Estimates, from a fitted model

Columns: ML-estimated band gap [eV]; ML-estimated heat conductivity [W/(cm K)]; ML-estimated bulk modulus [GPa]; ML-estimated microhardness [HV]
K2BaP1.94Te0.06S6, 3.67, 0.0085, 20.4, 150
Ca3As2, 1.56, 0.0284, 44.5, 280
Sr0.9Ba0.1Cl2, 7.42, 0.0136, 34.0, 58
SrCu4Si2Se6, 2.13, 0.0070, 58, 350
Cu2P2PdO7, 2.43, 0.0325, 47.0, 524
Sn3NiK2S8, 1.73, 0.0102, 25.3, 170
tetragonal Ti2Gd2Te2O5 (I4/mmm), 0.53, 0.0209, 64, 518
Na5GeP2.1As0.9, 1.48, 0.0138, 29.6, 300
rhombohedral LaTi2KS6 (R-3c), 0.98, 0.0074, 44.4, 250
monoclinic SiMo2C10Br2O10 (P2_1/c), 3.08, 0.0419, 18.6, 380
Cu1.85Zn0.561Pd0.099Cd0.44SnS4.1, 1.40, 0.0276, 69, 280
Bi0.33Y0.67PO4, 4.66, 0.0227, 91, 593
SmP0.8As0.2S, 1.15, 0.0175, 86, 450
InSb0.95N0.05, 0.13, 0.055, 49.0, 260
tetragonal SmCl0.96I0.04O (P4/nmm), 4.75, 0.0257, 79, 300
Sb2La2Ag2S9, 1.78, 0.0074, 43.9, 190